Rough figures, taken from calculations and perturbed at random

Q: What does approximate HSE06 give for the complex formed by Al-site La and O-site F in alpha-aluminum oxide (No. 167)?
A: The association energy (F_O (q = +1) + La_Al (q = 0) -> (F_O–La_Al) (q = +1), positive = bound) is 0.86 eV.

Task: estimate the approximate HSE06 result for Ti on Hf's site next to interstitial H in monoclinic HfO2 (P21/c).
Answer: association energy (Ti_Hf (q = -1) + H_i (q = -1) -> (Ti_Hf–H_i) (q = -2), positive = bound) 0.18 eV